# Machine-learning estimates for real and hypothetical materials

ML-DFT-r2SCAN predicts that Y2Rh2Si [Immm] has a modulus of rigidity (G) of 37 GPa. ML-DFT-r2SCAN predicts that Sr<sub>2</sub>Pt<sub>10</sub>H [Cmm2] has a modulus of rigidity (G) of 70 GPa. ML-r²SCAN+rVV10 predicts that Tb2AgGa [P4/mmm] has a modulus of rigidity (G) of 34 GPa. ML-DFT-r2SCAN gives ScTi<sub>3</sub>AgTe<sub>2</sub>S<sub>6</sub> [I4mm] a modulus of rigidity (G) of 22 GPa. ML-r²SCAN+rVV10 gives Sc<sub>2</sub>Ti<sub>2</sub>ZnC<sub>4</sub>N<sub>6</sub> [P3m1] a modulus of rigidity (G) of 47 GPa. ML-DFT-r2SCAN gives Ca<sub>3</sub>GaC<sub>2</sub> [Cmcm] a modulus of rigidity (G) of 27 GPa. ML-DFT-r2SCAN predicts that Ti<sub>2</sub>Ta<sub>4</sub>Al<sub>7</sub> [R-3m] has a modulus of rigidity (G) of 99 GPa. ML-DFT-r2SCAN predicts that La2AuZn3 [Fmmm] has a modulus of rigidity (G) of 19 GPa. ML-r²SCAN+rVV10 predicts that Ga<sub>8</sub>Si<sub>3</sub>Te<sub>17</sub> [Pm] has a modulus of rigidity (G) of 16 GPa. ML-r²SCAN+rVV10 predicts that Sr<sub>3</sub>GaAs<sub>3</sub> [Cmce] has a modulus of rigidity (G) of 27 GPa. ML-DFT-r2SCAN gives In<sub>2</sub>SeCl<sub>4</sub> [P4/mmm] a modulus of rigidity (G) of 12 GPa. ML-r²SCAN+U predicts that MnTiO<sub>4</sub> [P-42<sub>1</sub>m] has a modulus of rigidity (G) of 123 GPa. ML-DFT-r2SCAN gives Hf<sub>2</sub>O(SbO<sub>4</sub>)<sub>2</sub> [C2/m] a modulus of rigidity (G) of 76 GPa. ML-DFT-r2SCAN predicts that Na3PbTi2(CN2)6 [R3] has a modulus of rigidity (G) of 20 GPa. ML-r²SCAN+rVV10 predicts that Co<sub>2</sub>PdTa<sub>4</sub>O<sub>12</sub> [C2/m] has a modulus of rigidity (G) of 72 GPa. ML-DFT-PBEsol gives La<sub>2</sub>MnAl<sub>5</sub>Ga<sub>3</sub> [P1] a modulus of rigidity (G) of 46 GPa. ML-DFT-r2SCAN predicts that La<sub>2</sub>Bi<sub>17</sub> [R-3m] has a modulus of rigidity (G) of 10 GPa. ML-DFT-r2SCAN predicts that Ti<sub>3</sub>TaO<sub>8</sub> [P-4m2] has a modulus of rigidity (G) of 65 GPa. ML-DFT-r2SCAN gives Be<sub>4</sub>Ge<sub>4</sub>SbAs<sub>7</sub> [F-43m] a modulus of rigidity (G) of 53 GPa. ML-DFT-r2SCAN gives Tm5Pt2In [R3] a modulus of rigidity (G) of 22 GPa. ML-DFT-r2SCAN gives Cs2MnAlIn2TeS6 [C2/c] a modulus of rigidity (G) of 9 GPa. ML-DFT-r2SCAN predicts that Sr<sub>7</sub>Tc<sub>9</sub>O<sub>27</sub> [P-31m] has a modulus of rigidity (G) of 87 GPa. ML-r²SCAN+rVV10 predicts that KAg<sub>2</sub>SbS<sub>4</sub> [P3<sub>2</sub>21] has a modulus of rigidity (G) of 12 GPa. ML-DFT-r2SCAN predicts that Co2NiGeO4 [Pc] has a modulus of rigidity (G) of 36 GPa.